# Output of a DFT surrogate for known or invented materials (not first-principles results)

We ran ML-r²SCAN on InAlScYCa (Cccm, no. 66) and found that its volume-normalized absorption cross section of a small nanosphere in water (400–700 nm) is 20.6 μm²/μm³.